Estimated by a model fitted to DFT

1. monoclinic hafnia, defect pair of a Na atom occupying a Hf lattice site and Cu in an interstitial position (Na_Hf–Cu_i): ML-predicted HSE binding energy (positive if they attract) (Fermi level at the host's own trapped hole's level) -0.05 eV